Output of a DFT surrogate for real and hypothetical materials (not calculations):

Q: What does ML-DFT-r2SCAN give for glassy Co-Zr-B-Fe (19 at.% Zr, 15 at.% B and 13 at.% Fe, balance Co) (remark: a learned potential made the glass)?
A: The density is 7.79 g/cm³.

Task: estimate the ML-r2SCAN+rVV10 result for hafnium boron strontium oxide glass (Hf0.42B0.38Sr0.2O1.61) (remark: a learned potential made the glass).
Answer: density 5.96 g/cm³

Q: What does ML-r2SCAN+rVV10 give for Te-Ge-S-Se glass (28 at.% Ge, 18 at.% S and 14 at.% Se, balance Te) (remark: a learned potential made the glass)?
A: The density is 4.59 g/cm³.

Q: What does ML-r2SCAN+rVV10 give for Zr-Te-Se-S glass (30 at.% Te, 9 at.% Se and 8 at.% S, balance Zr) (remark: a learned potential made the glass)?
A: The density is 6.19 g/cm³.

Task: estimate the ML-r2SCAN+rVV10 result for zirconium hafnium lanthanum silicon oxide glass (Zr0.38Hf0.24La0.24Si0.14O1.88) (remark: a learned potential made the glass).
Answer: density 6.22 g/cm³

Task: estimate the ML-r2SCAN+rVV10 result for Sb-Se-Te-Ge glass (25 at.% Se, 18 at.% Te and 12 at.% Ge, balance Sb) (remark: a learned potential made the glass).
Answer: density 5.59 g/cm³

Task: estimate the ML-DFT-r2SCAN result for glassy Ni-Ta (45 at.% Ta, balance Ni) (remark: a learned potential made the glass).
Answer: density 13.65 g/cm³

Task: estimate the ML-r2SCAN+rVV10 result for aluminum zinc zirconium oxide glass (Al0.55Zn0.31Zr0.14O1.415) (remark: a learned potential made the glass).
Answer: density 4.14 g/cm³